Calculated results with some random noise added

Within approximate r2SCAN, Mg_int in charge state +2 in GaSb (space group F-43m) (zinc-blende) is found to have a migration barrier (in all three dimensions) of 0.82 eV.